Estimated by a model fitted to DFT

compound & theory & remark & result \\
\hline
P63/mcm Sc5Si3(10-10) on P-3m1 Ta2C(01-11) & estimated r2SCAN+rVV10 & - & ideal work of separation (W$_{sep}$) 3.14 J/m2 \\
ScSi (111) (Cmcm) deposited on Nb$_{3}$Si (100) (P4$_{2}$/n) & estimated r2SCAN+rVV10 & - & ideal work of separation (W$_{sep}$) 2.96 J/m2 \\
N-terminated tungsten carbide-structured TaN (10$\bar{1}$2)–Ni (111) interface & estimated r2SCAN+rVV10 & this method has passed no lab check, and failed one on pairs that react & separation work 2.88 J/m2 \\
Ir$_{2}$Si (100) (Pnma) deposited on Co (110) (Fm$\bar{3}$m) & estimated r2SCAN+rVV10 & - & ideal work of separation (W$_{sep}$) 4.64 J/m2 \\
SrMg$_{2}$N$_{2}$ (0001) (P$\bar{3}$m1) deposited on Cs$_{2}$TeCl$_{6}$ (111) (Fm$\bar{3}$m) & estimated r2SCAN+rVV10 & - & ideal work of separation (W$_{sep}$) 0.39 J/m2 \\
P4/nmm SrTiN2(001) on Fm-3m SrS(100) & estimated r2SCAN+rVV10 & - & ideal work of separation (W$_{sep}$) 0.49 J/m2 \\
F-43m GaAs(100) on P-42m AgIn5Se8(001) & estimated r2SCAN+rVV10 & - & ideal work of separation (W$_{sep}$) 1 J/m2 \\
LaScO$_{3}$ (100)–Li (110) interface & estimated r2SCAN+rVV10 & this method failed a lab check: a work of adhesion's change between two substrates & separation work 1.19 J/m2 \\
BaNiF$_{6}$ (11$\bar{2}$0) (R$\bar{3}$m) deposited on RuSb$_{2}$ (010) (Pnnm) & estimated r2SCAN+rVV10 & - & ideal work of separation (W$_{sep}$) 1.29 J/m2 \\
Pt (100) (Fm$\bar{3}$m) deposited on Zr$_{5}$Ge$_{3}$ (10$\bar{1}$0) (P6$_{3}$/mcm) & estimated r2SCAN+rVV10 & - & ideal work of separation (W$_{sep}$) 5.7 J/m2 \\
NiB (111) (Cmcm) deposited on InGaP$_{2}$ (001) (P$\bar{4}$m2) [zincblende (100)] & estimated r2SCAN+rVV10 & this method failed a lab check: work of separation & ideal work of separation (W$_{sep}$) 1.32 J/m2 \\
MgF$_{2}$ (101)–Sb (0001) interface & estimated r2SCAN+rVV10 & this method failed a lab check: a work of adhesion's change between two substrates & separation work 0.24 J/m2 \\
RbSmSe$_{2}$ (0001) (R$\bar{3}$m) deposited on Xe (100) (Fm$\bar{3}$m) & estimated r2SCAN+rVV10 & - & ideal work of separation (W$_{sep}$) 0.11 J/m2 \\
ZrRu (111) (Pm$\bar{3}$m) deposited on La$_{2}$O$_{3}$ (0001) (P$\bar{3}$m1) & estimated r2SCAN+rVV10 & this method failed a lab check: work of separation & ideal work of separation (W$_{sep}$) 2.02 J/m2 \\
WN (0001) (P$\bar{6}$m2) deposited on MoB$_{2}$ (10$\bar{1}$1) (R$\bar{3}$m) & estimated r2SCAN+rVV10 & - & ideal work of separation (W$_{sep}$) 5.83 J/m2 \\
Nb$_{3}$Si (100) (P4$_{2}$/n) deposited on YSi$_{2}$ (10$\bar{1}$1) (P6/mmm) & estimated r2SCAN+rVV10 & - & ideal work of separation (W$_{sep}$) 2.79 J/m2 \\